Estimates for ideal, clean interfaces

With ML-predicted r2SCAN+rVV10, we obtain for the ζ-Fe2N-structured Mo$_{2}$C (110)/La (001) interface (remark: this method has passed no lab check, and failed one on pairs that react) a work of separation of 3.13 J/m².